Machine-learning estimates, not calculations

* wurtzite GaN, complex of Ca on the Ga site and Se replacing a N atom: estimated HSE06 (remark: shallow levels aren't counted) ε(+1/0) above the valence band maximum 0.31 eV
* silicon, nearest-neighbor pair of a Si interstitial and a Na_i interstitial: ML-estimated HSE06 (remark: shallow levels aren't counted) ε(+1/0) referenced to the valence band edge 0.64 eV